formula; symmetry; method; static refractive index n(0)
KScSe2; I4/mcm, no. 140; ML-r²SCAN+rVV10 shifted to the HSE06 gap; 2.25
BaCd3O4; Cmmm, no. 65; ML-r²SCAN shifted to the HSE06 gap; 2.20
CaNbF6; C2/m, no. 12; ML-r²SCAN shifted to the HSE06 gap; 1.415
YbBi2O4I; Pc; ML-r²SCAN shifted to the HSE06 gap; 2.28
Na4Ca3Si2N6; C2/m, no. 12; ML-r²SCAN shifted to the HSE06 gap; 2.04
SrZnIn2Bi2O8; Cc, no. 9; ML-r²SCAN shifted to the HSE06 gap; 2.16
YMg5NpH2O9; P-1, no. 2; ML-r²SCAN shifted to the HSE06 gap; 1.85
Rh2IrF7; C2/c, no. 15; ML-r²SCAN shifted to the HSE06 gap; 2.17